Estimates, from a fitted model

For each compound: ML-estimated band gap [eV]; ML-estimated melting temperature [K]; ML-estimated volume per atom [Å³]
Se0.02Re0.98Te4Cl6: 1.3, 570, 29.5
Zn2Cu10Bi4S13: 1.1, 1038, 19.48
Y3SbO7: 4.8, 2352, 13.09
CaAg2GeSe4: 1.4, 1084, 24.6
CsCeO2: 3.0, 1924, 21.0
CsTb2CuSe4: 1.6, 1506, 27.2
Lu3WO6Cl3: 3.6, 1687, 14.53
orthorhombic Tl2Cd3Se4 (Ibam): 1.7, 1007, 27.3